# Properties predicted by machine learning

When Ti₃SiTe₃ (space group P3̄m1, No. 164) is calculated with ML-r2SCAN meta-GGA, the Drude plasma frequency is 2.20 eV.